Estimated by a model fitted to DFT

orthorhombic Al2TiO5(011) with a half-Heusler YNiSb(110) overlayer; ML-predicted r²SCAN+rVV10; W_sep 0.69 J/m2
Sc(0001) on NiSi(210) (MnP structure); ML-predicted r²SCAN+rVV10 (remark: this method has passed no lab check, and failed one on pairs that react); W_sep 3.79 J/m2
cubic SrPd2(111) with a cubic TiIr3(111) overlayer; ML-predicted r²SCAN+rVV10; W_sep 3 J/m2
cubic K2SnCl6(100) with a cubic Laves phase YNi2(100) overlayer; ML-predicted r²SCAN+rVV10 (remark: this method failed a lab check: work of separation); W_sep 2.06 J/m2
film of Au(111) on GeO2(110) (rutile type); ML-predicted r²SCAN+rVV10 (remark: this method failed a lab check: a work of adhesion's change between two substrates); W_sep 0.64 J/m2
cubic Laves phase MgCu2(111) with an orthorhombic TiGe2(010) overlayer; ML-predicted r²SCAN+rVV10; W_sep 2.9 J/m2
cubic K2PdCl6(110) with a bct In(001) overlayer; ML-predicted r²SCAN+rVV10 (remark: this method failed a lab check: work of separation); W_sep 0.8 J/m2
tetragonal PrOI(001) with a defect chalcopyrite ZnIn2Te4(100) overlayer; ML-predicted r²SCAN+rVV10; W_sep 0.15 J/m2